Q: What does ML-r2SCAN with HSE06's shift give for glassy Nb2O5-doped WO3 (18.3 mol% Nb2O5) (remark: a learned potential made the glass; this method failed a lab check)?
A: The estimated Tauc optical gap is 3.96 eV.

Task: estimate the ML model of a dielectric-dependent hybrid with spin–orbit coupling result for the CaSnO3/Sr0.5Pb0.5Zr0.5Hf0.5O3 interface on AgTaO3(001) (remark: this method failed a lab check).
Answer: valence band offset of the first layer with respect to the second layer -1.70 eV